Machine-learning estimates for known or invented materials (not calculations):

ML-r2SCAN with hybrid band edges gives amorphous Ga0.6B0.4O1.5 on GaN (remark: a learned potential made the glass; this method failed a lab check) an electron barrier of 1.63 eV. ML-r2SCAN with hybrid band edges gives a-Sr0.7Nb0.3O1.45 deposited on 4H-SiC (remark: a learned potential made the glass; this method failed a lab check) an electron barrier of -0.35 eV. ML-r2SCAN with hybrid band edges gives a-Y0.7Nb0.3O1.8 deposited on GaN (remark: a learned potential made the glass; this method failed a lab check) an electron barrier of 1.21 eV. ML-r2SCAN with hybrid band edges gives a-Ga0.6Al0.4O1.5 deposited on Ge (remark: a learned potential made the glass; this method failed a lab check) an electron barrier of 1.02 eV. ML-r2SCAN with hybrid band edges gives amorphous In0.7Ge0.3O1.65 on 4H-SiC (remark: a learned potential made the glass; this method failed a lab check) an electron barrier of -1.85 eV. ML-r2SCAN with hybrid band edges gives a-Ti0.6P0.4O2.2 deposited on GaN (remark: a learned potential made the glass; this method failed a lab check) an electron barrier of 1.35 eV. ML-r2SCAN with hybrid band edges predicts that amorphous La0.7Er0.3O1.5 on Ga2AsP (remark: a learned potential made the glass; this method failed a lab check; 4f levels left out) has an electron barrier of 1.47 eV. ML-r2SCAN with hybrid band edges predicts that a-Mg0.8Ta0.2O1.11N0.12 deposited on Ge (remark: a learned potential made the glass; this method failed a lab check) has an electron barrier of 2.44 eV. ML-r2SCAN with hybrid band edges predicts that a-Ti0.9Tm0.1O1.19N0.51 deposited on 1L-MoS2 (remark: a learned potential made the glass; this method failed a lab check; 4f levels left out) has an electron barrier of 0.47 eV. ML-r2SCAN with hybrid band edges gives a-La0.8Ga0.2O1.5 deposited on 1L-MoSe2 (remark: a learned potential made the glass; this method failed a lab check) an electron barrier of 3.16 eV. ML-r2SCAN with hybrid band edges gives a-Y0.8Si0.2O1.6 deposited on GaN (remark: a learned potential made the glass; this method failed a lab check) an electron barrier of 1.99 eV. ML-r2SCAN with hybrid band edges gives a-Y0.8Al0.2O1.5 deposited on 1L-WSe2 (remark: a learned potential made the glass; this method failed a lab check) an electron barrier of 2.67 eV. ML-r2SCAN with hybrid band edges gives a-Ho0.7Mg0.3O1.35 deposited on GaN (remark: a learned potential made the glass; this method failed a lab check; 4f levels left out) an electron barrier of 1.25 eV. ML-r2SCAN with hybrid band edges predicts that a-In0.9Sr0.1O1.45 deposited on GaN (remark: a learned potential made the glass; this method failed a lab check) has an electron barrier of -1.46 eV. ML-r2SCAN with hybrid band edges gives a-Hf0.8Ba0.2O1.8 deposited on 1L-WS2 (remark: a learned potential made the glass; this method failed a lab check) an electron barrier of 2.70 eV. ML-r2SCAN with hybrid band edges gives a-Lu2O3 deposited on 4H-SiC (remark: a learned potential made the glass; this method failed a lab check) an electron barrier of -0.09 eV.